Learned estimates of DFT results for real and hypothetical materials (not first-principles results).

stack of two SnGe$_{2}$S$_{4}$ monolayers by ML-r2SCAN+rVV10 (remark: this method failed a lab check) -> work of separation 0.322 J/m²
stack of two VAgP$_{2}$Se$_{6}$ monolayers by ML-r2SCAN+rVV10 (remark: this method failed a lab check) -> work of separation 0.263 J/m²
stack of two NbSe$_{2}$I$_{2}$ monolayers by ML-r2SCAN+rVV10 (remark: this method failed a lab check) -> work of separation 0.232 J/m²
bilayer PbBi2Te4 by ML-r2SCAN+rVV10 (remark: this method failed a lab check) -> work of separation 0.307 J/m²
bilayer InZr by ML-r2SCAN+rVV10 (remark: this method failed a lab check) -> work of separation 0.395 J/m²
stack of two CrPSe$_{4}$ monolayers by ML-r2SCAN+rVV10 (remark: this method failed a lab check) -> work of separation 0.266 J/m²
stack of two Ni(OH)$_{2}$ monolayers by ML-r2SCAN+rVV10 (remark: this method failed a lab check) -> work of separation 0.643 J/m²
stack of two CdPSe$_{3}$ monolayers by ML-r2SCAN+rVV10 (remark: this method failed a lab check) -> work of separation 0.249 J/m²
stack of two Sr$_{3}$Fe$_{2}$O$_{5}$Br$_{2}$ monolayers by ML-r2SCAN+rVV10 (remark: this method failed a lab check) -> work of separation 0.317 J/m²
bilayer Sr3Rh2O5Br2 by ML-r2SCAN+rVV10 (remark: this method failed a lab check) -> work of separation 0.328 J/m²
bilayer SbAsO4 by ML-r2SCAN+rVV10 (remark: this method failed a lab check) -> work of separation 0.436 J/m²
stack of two Nb$_{2}$CdSe$_{6}$ monolayers by ML-r2SCAN+rVV10 (remark: this method failed a lab check) -> work of separation 0.332 J/m²
stack of two PI$_{3}$ monolayers by ML-r2SCAN+rVV10 (remark: this method failed a lab check) -> work of separation 0.202 J/m²
stack of two TiOBr monolayers by ML-r2SCAN+rVV10 (remark: this method failed a lab check) -> work of separation 0.232 J/m²
bilayer CuAlSb2Se6 by ML-r2SCAN+rVV10 (remark: this method failed a lab check) -> work of separation 0.317 J/m²
stack of two GeTe$_{2}$ monolayers by ML-r2SCAN+rVV10 (remark: this method failed a lab check) -> work of separation 0.334 J/m²
bilayer TiSe2 by ML-r2SCAN+rVV10 (remark: this method failed a lab check) -> work of separation 0.329 J/m²
stack of two TaFeSe$_{3}$ monolayers by ML-r2SCAN+rVV10 (remark: this method failed a lab check) -> work of separation 0.315 J/m²
stack of two NiI$_{2}$ monolayers by ML-r2SCAN+rVV10 (remark: this method failed a lab check) -> work of separation 0.228 J/m²
stack of two YTe$_{3}$ monolayers by ML-r2SCAN+rVV10 (remark: this method failed a lab check) -> work of separation 0.380 J/m²
stack of two WCu$_{2}$Te$_{4}$ monolayers by ML-r2SCAN+rVV10 (remark: this method failed a lab check) -> work of separation 0.338 J/m²
stack of two Mg$_{2}$Tl$_{2}$Se$_{5}$ monolayers by ML-r2SCAN+rVV10 (remark: this method failed a lab check) -> work of separation 0.284 J/m²
bilayer MnSb2F12 by ML-r2SCAN+rVV10 (remark: this method failed a lab check) -> work of separation 0.279 J/m²
bilayer TaRuTe4 by ML-r2SCAN+rVV10 (remark: this method failed a lab check) -> work of separation 0.365 J/m²
stack of two ScPS$_{4}$ monolayers by ML-r2SCAN+rVV10 (remark: this method failed a lab check) -> work of separation 0.229 J/m²
stack of two SnI$_{2}$ monolayers by ML-r2SCAN+rVV10 (remark: this method failed a lab check) -> work of separation 0.186 J/m²
stack of two GePb$_{2}$O$_{2}$Br$_{2}$ monolayers by ML-r2SCAN+rVV10 (remark: this method failed a lab check) -> work of separation 0.309 J/m²
bilayer FeC2N2S2 by ML-r2SCAN+rVV10 (remark: this method failed a lab check) -> work of separation 0.217 J/m²
stack of two AsS$_{2}$ monolayers by ML-r2SCAN+rVV10 (remark: this method failed a lab check) -> work of separation 0.286 J/m²
CuTeO₃(H₂O) bilayer by ML-r2SCAN+rVV10 (remark: this method failed a lab check) -> work of separation 0.575 J/m²
bilayer EuAsS4 by ML-r2SCAN+rVV10 (remark: this method failed a lab check) -> work of separation 0.267 J/m²